A fitted model's guesses for possibly hypothetical materials (not simulated directly):

At the ML model of a dielectric-dependent hybrid with spin–orbit coupling level, the β-Al1.5In0.5O3/β-Al1.5Ga0.5O3 heterojunction (substrate: β-AlGaO3(001)) (remark: this method failed a lab check) shows an electron barrier from β-Al1.5In0.5O3 into β-Al1.5Ga0.5O3 of 0.6 eV.
At the ML model of a dielectric-dependent hybrid with spin–orbit coupling level, the β-Ga2O3/β-Al0.25In0.5Ga1.25O3 heterojunction (substrate: β-Ga2O3(001)) (remark: this method failed a lab check) shows an electron barrier from β-Ga2O3 into β-Al0.25In0.5Ga1.25O3 of -0.2 eV.